Estimates from a network trained on simulations for known or invented materials (not calculations):

Compound & Space group & Case & Method & Result \\
\hline
KCa2Hg2V3O12 & I41/acd & temperature: 300 & ML-DFT (r2SCAN) & direction-averaged phonon thermal conductivity of the isotopically pure crystal at 300 K from the Boltzmann transport equation with r2SCAN 1.27 W/m-K \\
monoclinic Na$_2$In$_2$TeO$_3$ & C2 & - & ML-r2SCAN+rVV10 & direction-averaged phonon thermal conductivity of the isotopically pure crystal at 300 K from the Boltzmann transport equation with r2SCAN 2.77 W/m-K \\
monoclinic BaLu$_2$Hf$_4$S$_{12}$ & C2/m & - & ML-DFT (r2SCAN) & direction-averaged phonon thermal conductivity of the isotopically pure crystal at 300 K from the Boltzmann transport equation with r2SCAN 2.55 W/m-K \\
cubic Ca$_2$Mn$_2$OF$_6$ & Fd-3m & 300 K & ML-DFT (r2SCAN) & κ$_L$ (isotopically pure) 3.5 W/m-K \\